Estimates for ideal, clean interfaces

Q: What does ML-r2SCAN+rVV10 give for Fm-3m Ag(111) grown on Fm-3m Fe3Si(110)?
A: The W_sep is 2.56 J/m2.

Task: estimate the ML-r2SCAN+rVV10 result for Pm-3m LuMg(110) grown on Fm-3m Mg2Sn(110) (remark: this method failed a lab check: work of separation).
Answer: W_sep 1.65 J/m2

Q: What does ML-r2SCAN+rVV10 give for I4/mcm V5Si3(100) grown on Fm-3m ZrN(100)?
A: The W_sep is 4.74 J/m2.

Task: estimate the ML-r2SCAN+rVV10 result for Pm-3m LuPd(111) grown on I4/mmm TiGa3(101).
Answer: W_sep 2.82 J/m2

Task: estimate the ML-r2SCAN+rVV10 result for Cmcm BaCu4S3(010) on I4/mmm KrF2(101).
Answer: W_sep 2.45 J/m2

Q: What does ML-r2SCAN+rVV10 give for P-4m2 AlGaAs2(001) [zincblende (100)] grown on F-43m InP(100)?
A: The W_sep is 1.8 J/m2.

Task: estimate the ML-r2SCAN+rVV10 result for Pnma ZrPtGe(101) grown on P63/mmc MoSe2(0001) (remark: this method failed a lab check: work of separation).
Answer: W_sep 0.67 J/m2

Q: What does ML-r2SCAN+rVV10 give for Pm-3m ZrIr3(100) grown on Pnma NdScO3(101) (remark: this method failed a lab check: work of separation)?
A: The W_sep is 2.54 J/m2.

Q: What does ML-r2SCAN+rVV10 give for P4/mmm TiAl(001) grown on C2221 BaNb2O6(021) (remark: this method failed a lab check: work of separation)?
A: The W_sep is 1.41 J/m2.

Task: estimate the ML-r2SCAN+rVV10 result for Pm-3m YMg(100) grown on Cmcm CaAg(001).
Answer: W_sep 1.68 J/m2

Q: What does ML-r2SCAN+rVV10 give for Pnma La2TiO5(100) grown on I41/a SrZnF4(001)?
A: The W_sep is 1.4 J/m2.

Task: estimate the ML-r2SCAN+rVV10 result for P4/nmm LiOH(001) grown on R-3c LaAlO3(01-12).
Answer: W_sep 1.04 J/m2

Task: estimate the ML-r2SCAN+rVV10 result for Im-3m Na(111) grown on I4/mmm Pt2Si(101).
Answer: W_sep 1.74 J/m2

Task: estimate the ML-r2SCAN+rVV10 result for P63/mmc Co(10-10) grown on P6/mmm LaCu2(10-11).
Answer: W_sep 3.32 J/m2

Q: What does ML-r2SCAN+rVV10 give for P213 RhSi(110) grown on P4/mmm FePt(101)?
A: The W_sep is 3.26 J/m2.

Task: estimate the ML-r2SCAN+rVV10 result for Pmc21 AlGaN2(010) [wurtzite (10-10)] on R-3c TeO3(01-12).
Answer: W_sep 1.83 J/m2